Within ML-r2SCAN+rVV10, C13H15ClAs2O2 (C2/c) is found to have a mh* of 7.8 m_0.
Os(0001) on BaWO4(001) (scheelite structure) was studied in ML-r2SCAN+rVV10 (remark: this method failed a lab check), where its W_sep equals 0.86 J/m².
Within ML-DFT-r2SCAN, KHg4Ga5S12 (P1) is found to have a ΔHf of -0.69 eV atom⁻¹.
A dilute Ti solute in Re (P63/mmc) was studied in ML-DFT-r2SCAN, where its heat of solution with respect to the pure elemental solute equals -0.52 eV.